| Compound | Symmetry | Case | Method | Result |
|---|---|---|---|---|
| FeCu3Al4 | P4/mmm | (104) surface | ML-r2SCAN | r²SCAN ΔE_ads(O) -1.03 eV |
| V₂AuS₄ | No. 8 | (001) surface | an ML model of the study of adsorption in HSE06 (starting from r²SCAN's structures) | F adsorption energy (HSE06) 0.73 eV |
| SnV8 | I4/mmm | (110) surface | an ML model of the study of adsorption in HSE06 (starting from r²SCAN's structures) | O adsorption energy (HSE06) -2.71 eV |
| Cu₄Te | No. 114 | (001) surface | an ML model of the study of adsorption in HSE06 (starting from r²SCAN's structures) | S adsorption energy (HSE06) -0.19 eV |
| GaPtLu | No. 189 | (11-21) surface | ML-RPBE | RPBE-calculated carbon adsorption energy ΔE_C* 2.98 eV |
| YPd5Se | P4/mmm | (001) surface | ML-r2SCAN | r²SCAN ΔE_ads(H) -0.64 eV |
| Li₂BrCl | No. 166 | (0001) surface | ML-r2SCAN | r²SCAN ΔE_ads(H) 2.07 eV |
| GaCoNdH | No. 129 | (001) surface | an ML model of the study of adsorption in HSE06 (starting from r²SCAN's structures) | H adsorption energy (HSE06) -0.38 eV |
| Pt₅NiAl₁₂Hf₃ | No. 160 | (0001) surface | ML-r2SCAN | CO adsorption energy using the regularized-restored SCAN (r²SCAN) functional -1.50 eV |
| Mg₂Gd | No. 74 | (011) surface | ML-RPBE | RPBE adsorption energy of OH -1.90 eV |
| Ni₃Si | No. 139 | (001) surface | an ML model of the study of adsorption in HSE06 (starting from r²SCAN's structures) | HSE06 adsorption energy of H₂O -0.48 eV |
| Ti2Si | P-62m | (11-21) surface | ML-BEEF-vdW, on RPBE's structures | BEEF-vdW oxygen adsorption energy E_ads -3.45 eV |
| Ga₆Si₅ | No. 167 | (0001) surface | an ML model of the study of adsorption in HSE06+D4 (starting from r²SCAN's structures) | ΔE_ads of O (HSE06-D4) -0.40 eV |
| HfS3 | P21/m | (100) surface | an ML model of the study of adsorption in HSE06+D4 (starting from r²SCAN's structures) | HSE06-D4 adsorption energy of OH 1.30 eV |
| Hf₂Ge₃C₄ | No. 194 | (10-13) surface | ML-RPBE | RPBE-calculated nitrogen adsorption energy ΔE_N* -0.29 eV |
| AgS₂ | No. 58 | (010) surface | ML-RPBE | RPBE adsorption energy of CO -0.19 eV |
| Ni₈GaLa₉ | No. 194 | (0001) surface | an ML model of the study of adsorption in HSE06+D4 (starting from r²SCAN's structures) | ΔE_ads of H (HSE06-D4) -0.87 eV |
| Ti₂PbO₂ | No. 139 | (001) surface | an ML model of the study of adsorption in HSE06 (starting from r²SCAN+rVV10's structures) | H adsorption energy (HSE06) -0.39 eV |
| PdRb₆H₂ | No. 12 | (100) surface | ML-BEEF-vdW, on RPBE's structures | BEEF-vdW oxygen adsorption energy E_ads -1.05 eV |
| In₅Sc₃Mg₉S₁₈ | No. 164 | (0001) surface | ML-RPBE | RPBE-calculated hydrogen adsorption energy ΔE_H* 0.48 eV |
| Nb2Ge | P42/nmc | (102) surface | an ML model of the study of adsorption in HSE06+D4 (starting from r²SCAN's structures) | HSE06-D4 adsorption energy of CO -2.90 eV |
| Mg6In2N | P4/mmm | (111) surface | ML-r2SCAN | r²SCAN ΔE_ads(O) -2.06 eV |
| SnCr₂Te₄ | No. 12 | (100) surface | an ML model of the study of adsorption in HSE06 (starting from r²SCAN+rVV10's structures) | O adsorption energy (HSE06) 1.32 eV |
| MoCuV₂ | No. 225 | (331) surface | ML-r2SCAN | r²SCAN ΔE_ads(H) -0.99 eV |
| BaAg5Si7 | Imm2 | (101) surface | an ML model of the study of adsorption in HSE06+D4 (starting from r²SCAN's structures) | HSE06-D4 adsorption energy of COOH -1.35 eV |
| Sn₃AlTi₂ | No. 115 | (001) surface | ML-RPBE | RPBE adsorption energy of CH₃ 0.85 eV |
| Na₂KGe₂PO₈ | No. 1 | (11-1) surface | an ML model of the study of adsorption in HSE06+D4 (starting from r²SCAN's structures) | ΔE_ads of H (HSE06-D4) 0.27 eV |
| PdFe₅ | No. 129 | (102) surface | ML-r2SCAN | r²SCAN ΔE_ads(O) -1.29 eV |
| Zr₈N₅ | No. 115 | (001) surface | an ML model of the study of adsorption in HSE06+D4 (starting from r²SCAN+rVV10's structures) | HSE06-D4 adsorption energy of HCOO -3.60 eV |
| ScZn | Pnma | (101) surface | ML-RPBE | RPBE-calculated hydrogen adsorption energy ΔE_H* -0.78 eV |
| Rh₃ZrB | No. 221 | (100) surface | ML-RPBE | RPBE-calculated nitrogen adsorption energy ΔE_N* -0.64 eV |
| K₄Y₃Si₄ | No. 71 | (001) surface | ML-RPBE | RPBE-calculated hydrogen adsorption energy ΔE_H* -0.37 eV |